| compound | space group | method | predicted band gap [eV] |
|---|---|---|---|
| TlLiZrSe₃ (thallium lithium zirconium selenide) | P2 | ML-HSE06 | 1.36 |
| Zn₂CdH₃S₃F₃ | Pmn2₁ | ML-G0W0 with spin-orbit coupling | 4.36 |
| Ag₂Zn₃O₄ (silver zinc oxide) | Pmmm | ML-HSE06 | 1.06 |
| In3Ga12As19P2 | P21 | ML-G0W0 with spin-orbit coupling | 1.12 |
| Sr15PtO16 | Im-3m | ML-HSE06 | 3.44 |
| BaSrGaF7 | P4/n | ML-HSE06 | 8.55 |
| RbSrBrCl2 | P4/mbm | ML-HSE06 | 5.91 |
| AgAlGeS₄ | I4̄ | ML-HSE06 | 3.38 |
| Sr16Sn7SiSe32 | P1 | ML-DD-r2SCANH with spin-orbit coupling | 2.89 |
| GdTiBrF₆ | P6₃/mmc | ML-DD-r2SCANH with spin-orbit coupling | 5.16 |
| SrZr₂N₃ (strontium zirconium nitride) | Pnma | ML-HSE06 | 0.00 |
| Sb₂Ge | P2₁ | ML-HSE06 | 0.66 |
| Ti₃Fe₃GaSb₃ (titanium iron gallium antimonide) | Imm2 | ML-HSE06 | 1.02 |
| C₁₃H₉Cu₂IN₄ | Cc | ML-HSE06 | 2.35 |
| Cs₂MgGeTe₄ | C2 | ML-HSE06 | 1.83 |
| Sr₆Se₅ (strontium selenide) | C2/m | ML-HSE06 | 0.00 |